Surrogate-model predictions

With surrogate r²SCAN+rVV10, we obtain for the Sc₃InN(100)/ZnSe₂(100) interface (remark: this method failed a lab check: work of separation) an interfacial work of separation of 3.82 J m-2.

Calculations on the Sc₅Si₃(0001)/FeNi(001) interface with surrogate r²SCAN+rVV10 yield an interfacial work of separation of 3.64 J m-2.

Calculations on I4/mmm Pt2Si(100) on R3m NiS(10-11) with surrogate r²SCAN+rVV10 yield an interfacial work of separation of 1.68 J m-2.

With surrogate r²SCAN+rVV10, we obtain for the Ho(101̄1)/hexagonal NbN(101̄1) interface an interfacial work of separation of 3.35 J m-2.

With surrogate r²SCAN+rVV10, we obtain for the Cs₂PtCl₆(111)/HfS₂(0001) interface an interfacial work of separation of 0.21 J m-2.

With surrogate r²SCAN+rVV10, we obtain for the YF₃(101)/NaYS₂(0001) interface an interfacial work of separation of 0.53 J m-2.

With surrogate r²SCAN+rVV10, we obtain for the bcc W(111)/BP(110) interface (remark: this method failed a lab check: work of separation) an interfacial work of separation of 3.11 J m-2.

With surrogate r²SCAN+rVV10, we obtain for the PbTe(100)/PtS(100) interface an interfacial work of separation of 1.27 J m-2.

With surrogate r²SCAN+rVV10, we obtain for Cu(111) on BeO(11−20) (wurtzite structure) (remark: this method failed a lab check: a work of adhesion's change between two substrates) an interfacial work of separation of 0.72 J m-2.

With surrogate r²SCAN+rVV10, we obtain for the CsGeI₃(112̄0)/CuPN₂(110) interface an interfacial work of separation of 0.41 J m-2.

With surrogate r²SCAN+rVV10, we obtain for the W₂C(111)/Mo₃Te₄(101̄1) interface an interfacial work of separation of 2.27 J m-2.

With surrogate r²SCAN+rVV10, we obtain for Sn(100) on top of Li₂SiO₃(100) (remark: this method failed a lab check: a work of adhesion's change between two substrates) an interfacial work of separation of 0.3 J m-2.